ML-r2SCAN+rVV10 gives amorphous In64Ge18Hf12Sn6 oxide (remark: a learned potential made the glass) a density (d) of 6.77 g/cm^3.

ML-r2SCAN+rVV10 predicts that a-In-Ta-Sn-O (cation ratio In:Ta:Sn = 45:32:23) (remark: a learned potential made the glass) has a density (d) of 7.28 g/cm^3.

ML-r2SCAN+rVV10 predicts that amorphous Si79Ti21 oxynitride with 15% N (remark: a learned potential made the glass) has a density (d) of 2.61 g/cm^3.

ML-r2SCAN+rVV10 gives a-In-W-Sn-Nb-O (cation ratio In:W:Sn:Nb = 54:26:16:4) (remark: a learned potential made the glass) a density (d) of 6.74 g/cm^3.

ML-r2SCAN+rVV10 predicts that a-Ba-Si-Zn-O (cation ratio Ba:Si:Zn = 58:23:19) (remark: a learned potential made the glass) has a density (d) of 5.08 g/cm^3.

ML-r2SCAN+rVV10 predicts that a-Hf24.8Al7.4Ba4.8O58N5 (remark: a learned potential made the glass) has a density (d) of 7.81 g/cm^3.

ML-r2SCAN+rVV10 gives a-Si23.9Al11.8Y2.3O48.4N13.7 (remark: a learned potential made the glass) a density (d) of 2.88 g/cm^3.

ML-r2SCAN+rVV10 gives amorphous Ta-doped TiO2 (13 cation % Ta) (remark: a learned potential made the glass) a density (d) of 4.61 g/cm^3.

ML-r2SCAN+rVV10 gives amorphous germanium-arsenic-tellurium-selenium (19 at.% Ge, 23 at.% As, 43 at.% Te and 15 at.% Se) (remark: a learned potential made the glass) a density (d) of 5.07 g/cm^3.

ML-r2SCAN+rVV10 gives a-IGO (In:Ga = 64:36) (remark: a learned potential made the glass) a density (d) of 6.36 g/cm^3.

ML-r2SCAN+rVV10 gives amorphous zirconium-phosphorus-selenium (6 at.% Zr, 7 at.% P and 87 at.% Se) (remark: a learned potential made the glass) a density (d) of 4.18 g/cm^3.

ML-r2SCAN+rVV10 gives glassy Zr-Hf-La-O-N (cation ratio Zr:Hf:La = 55:36:9, N/(N+O) = 0.27) (remark: a learned potential made the glass) a density (d) of 7.13 g/cm^3.

ML-r2SCAN+rVV10 gives amorphous Ge34S40Se26 (remark: a learned potential made the glass) a density (d) of 3.31 g/cm^3.

ML-r2SCAN+rVV10 gives a-B-Si-Na-O (cation ratio B:Si:Na = 45:31:24) (remark: a learned potential made the glass) a density (d) of 2.14 g/cm^3.

ML-r2SCAN+rVV10 gives a-Si18.4Al11.8Hf6.6O54.4N8.9 (remark: a learned potential made the glass) a density (d) of 4.01 g/cm^3.

ML-r2SCAN+rVV10 predicts that a-Hf-Li-O (cation ratio Hf:Li = 54:46) (remark: a learned potential made the glass) has a density (d) of 7.29 g/cm^3.